Read every value below as a machine-learned estimate of what the stated method would give, not as a calculation or measurement. Some random noise has been added.

With ML-predicted HSE06, the defect-pair binding energy for an interstitial Cr atom next to an extra H atom between lattice sites in bixbyite In2O3 (remark: all defects neutral) is 0.5 eV.
Using ML-predicted HSE06, we find that the pair binding energy for Sb substituting for N in the first coordination shell of a single Fe interstitial in wurtzite AlN (remark: all defects neutral) is about 1.19 eV.
The value we adopt for the ML-predicted HSE06 pair binding strength (energy by which the neutral pair lies below its separate neutral constituents) of a single Hf atom replacing Zn paired with the As_Te substitutional defect at nearest-neighbour distance in zinc-blende ZnTe is about 2.3 eV.
[ML-predicted HSE06] The complex binding energy (sum of the two neutral formation energies minus that of the neutral pair) for the 1NN complex of substitutional F on the O site with one Sc atom in place of a host La atom in LaAlO3 is about 1.1 eV.
The binding energy (energy released when two neutral defects form a neutral pair) for the Pt_i defect and the Ta interstitial on neighbouring sites in 4H-SiC, according to ML-predicted HSE06, is 2.84 eV.
The ML-predicted HSE06 neutral-state binding energy for a complex of the Pt_i defect and the Mg_Si substitutional defect at nearest-neighbour separation in SiO2 (P3221) is 7.3 eV.
ML-predicted HSE06 defect-pair binding energy (all species neutral, positive for attraction) for a single As atom replacing O with a single vanadium interstitial as its nearest neighbour in anatase TiO2: about 2.8 eV.
